Machine-learning estimates, not calculations

compound, space group, case, theory, remark, result
bixbyite In2O3, -, Si–C defect pair (Si_In–C_i), surrogate DFT-HSE06, -, "pairing energy (Si_In (q = +1) + C_i (q = +2) → (Si_In–C_i) (q = +3), positive if bound) 1.27 eV"
w-AlN, -, Ba–Fe defect pair (Ba_Al–Fe_Al), ML-DFT-HSE06, -, "pairing energy (Fermi energy at mid-gap, positive if bound) 0.32 eV"
wurtzite ZnO, -, Hf–Hf defect pair (Hf_Zn–Hf_Zn), ML-predicted DFT-HSE06, -, "pairing energy (Hf_Zn (q = +2) + Hf_Zn (q = +2) → (Hf_Zn–Hf_Zn) (q = +4), positive if bound) -1.64 eV"
fcc Au, -, V_Au-mediated Cu_Au diffusion, surrogate DFT-r2SCAN, -, migration barrier 0.68 eV
diamond (C), -, K–Li defect pair (K_C–Li_i), ML-predicted DFT-HSE06, -, "pairing energy (K_C (q = 0) + Li_i (q = +1) → (K_C–Li_i) (q = +1), positive if bound) 3.12 eV"
beta-Si3N4, P63/m, K on Si's site next to Sc on Si's site, ML-DFT-HSE06, -, "pairing energy (neutral pair from neutral constituents, positive if bound) 1.49 eV"
hexagonal La2O3, -, S–Cr defect pair (S_O–Cr_i), surrogate DFT-HSE06, shallow levels aren't counted, (+2/+1) charge transition level below the CBM 2.38 eV
SiC, P63mc, "S migration by the vacancy mechanism, 4H, on C's site, paired with a vacancy of C, charge +2", estimated DFT-r2SCAN, -, migration barrier 4.67 eV
rutile GeO2, "P42/mnm, tetragonal", Na–Ni defect pair (Na_i–Ni_i), surrogate DFT-HSE06, shallow levels aren't counted, (+2/+1) charge transition level below the CBM 1.13 eV
wurtzite GaN, -, Mo–Cu defect pair (Mo_Ga–Cu_i), ML-DFT-HSE06, -, "pairing energy (Mo_Ga (q = 0) + Cu_i (q = +1) → (Mo_Ga–Cu_i) (q = +1), positive if bound) 0.64 eV"
baddeleyite-type HfO2, -, Be–Ta defect pair (Be_Hf–Ta_Hf), ML-DFT-HSE06, -, "pairing energy (neutral pair from neutral constituents, positive if bound) 3.62 eV"
baddeleyite (ZrO2), -, Y–Mn defect pair (Y_Zr–Mn_i), ML-estimated DFT-HSE06, shallow levels aren't counted, (+1/0) charge transition level below the CBM 2.27 eV
corundum (Al2O3), -, Be–Ge defect pair (Be_Al–Ge_Al), ML-DFT-HSE06, -, "pairing energy (Be_Al (q = -1) + Ge_Al (q = +1) → (Be_Al–Ge_Al) (q = 0), positive if bound) 0.72 eV"
alpha-Ge, -, As–Cr defect pair (As_Ge–Cr_i), ML-predicted DFT-HSE06, -, "pairing energy (As_Ge (q = +1) + Cr_i (q = +1) → (As_Ge–Cr_i) (q = +2), positive if bound) -0.18 eV"
ordered crystalline InGaZnO4, -, "Bi_i diffusion, singly positive", estimated DFT-r2SCAN, -, migration barrier 0.94 eV
TiO2, I41/amd, "Al migration by the interstitial mechanism, anatase, charge +1", surrogate DFT-r2SCAN, -, migration barrier 1.14 eV
β-Ga2O3, -, "As_i diffusion, singly negative", ML-estimated DFT-r2SCAN, -, migration barrier 0.49 eV
fluorite CaF2, -, P–Mn defect pair (P_F–Mn_i), surrogate DFT-HSE06, shallow levels aren't counted, (+2/+1) charge transition level above the VBM 3.91 eV
rhombohedral LaAlO3, -, "Ge_i diffusion, net charge +4", ML-DFT-r2SCAN, -, migration barrier 1.78 eV
InGaAs2, P-4m2, "Co migration by the interstitial mechanism, ordered zinc-blende, charge +3", ML-DFT-r2SCAN, -, migration barrier 0.75 eV
zinc-blende SiGe, F-43m, "Mg on Si's site next to a vacancy of Ge, an ordered alloy", ML-predicted DFT-HSE06, -, "pairing energy (Mg_Si (q = -1) + V_Ge (q = 0) → (Mg_Si–V_Ge) (q = -1), positive if bound) 1.71 eV"
cubic Sc2O3, -, vacancy–Be defect pair (V_O–Be_i), ML-predicted DFT-HSE06, -, "pairing energy (Fermi energy at the conduction band edge, positive if bound) 1.13 eV"
C-type Y2O3, -, Mg–Si defect pair (Mg_Y–Si_Y), estimated DFT-HSE06, -, "pairing energy (neutral pair from neutral constituents, positive if bound) 4.62 eV"
zinc-blende ZnTe, -, "V_Zn-mediated W_Zn diffusion, doubly positive", estimated DFT-r2SCAN, -, migration barrier 1.84 eV
HfZrO4, Pc, "Mg on Hf's site next to W on Zr's site, an ordered alloy", ML-estimated DFT-HSE06, -, "pairing energy (Mg_Hf (q = +1) + W_Zr (q = +2) → (Mg_Hf–W_Zr) (q = +3), positive if bound) 0.12 eV"
Cu2O, Pn-3m, "B migration by the interstitial mechanism, cuprite, charge +3", estimated DFT-r2SCAN, -, migration barrier 0.86 eV
rutile SnO2, "P42/mnm, tetragonal", C–W defect pair (C_Sn–W_Sn), ML-DFT-HSE06, -, "pairing energy (C_Sn (q = 0) + W_Sn (q = 0) → (C_Sn–W_Sn) (q = 0), positive if bound) 0.65 eV"
cubic GaAs, -, F–H defect pair (F_i–H_i), surrogate DFT-HSE06, -, "pairing energy (F_i (q = -1) + H_i (q = +1) → (F_i–H_i) (q = 0), positive if bound) 0.95 eV"
Si2N2O, "Cmc21, orthorhombic", Cl–Zn defect pair (Cl_O–Zn_Si), ML-estimated DFT-HSE06, -, "pairing energy (neutral pair from neutral constituents, positive if bound) 5.94 eV"
rock-salt MgO, -, As–Mn defect pair (As_Mg–Mn_Mg), ML-DFT-HSE06, -, "pairing energy (Fermi energy at mid-gap, positive if bound) 0.39 eV"
diamond cubic Si, -, Ag–As defect pair (Ag_Si–As_Si), surrogate DFT-HSE06, -, "pairing energy (Ag_Si (q = 0) + As_Si (q = +1) → (Ag_Si–As_Si) (q = +1), positive if bound) 0.59 eV"
molybdenite (MoS2), "P63/mmc, hexagonal", Ca–Nb defect pair (Ca_Mo–Nb_Mo), estimated DFT-HSE06, shallow levels aren't counted, (-1/-2) charge transition level above the VBM 0.7 eV